Properties predicted by machine learning for known or invented materials

ML-r2SCAN+rVV10 run on PuLi2Br4F2 in No. 12 finished: electron band mass = 19.6 m0
ML-r2SCAN+U run on Re2PrO5 in No. 55 finished: electron band mass = 4.0 m0
ML-r2SCAN+rVV10 run on C11H15N5O6 in No. 4 finished: electron band mass = 11.8 m0
ML-r2SCAN+U+rVV10 run on V2TlO2Cl7 in No. 2 finished: electron band mass = 13.9 m0
ML-r2SCAN+U+rVV10 run on C42H22N8O2 in No. 5 finished: electron band mass = 5.3 m0
ML-DFT-r2SCAN run on GaCuFrF6 in No. 62 finished: electron band mass = 15.5 m0
ML-DFT-r2SCAN run on Li3Y3Sb4 in No. 220 finished: electron band mass = 0.37 m0
ML-DFT-r2SCAN run on RuGdPbSrO6 in No. 2 finished: electron band mass = 3.7 m0
ML-r2SCAN+U+rVV10 run on NiAgYBr6 in No. 163 finished: electron band mass = 10.4 m0
ML-DFT-r2SCAN run on Ba3B6O13H2 in No. 7 finished: electron band mass = 0.66 m0
ML-DFT-r2SCAN run on thulium orthoniobate (TmNbO4) in No. 13 finished: electron band mass = 2.34 m0
ML-r2SCAN+U run on FeMgF5 in No. 15 finished: electron band mass = 34 m0
ML-DFT-r2SCAN run on CuKBr3 in No. 127 finished: electron band mass = 1.18 m0
ML-DFT-r2SCAN run on Mo2Ba3O9 in No. 1 finished: electron band mass = 6.1 m0
ML-r2SCAN+rVV10 run on Nb2H12CuN8O8 in No. 15 finished: electron band mass = 22.5 m0
ML-DFT-HSE06 run on NiSb2S4 in No. 9 finished: electron band mass = 1.28 m0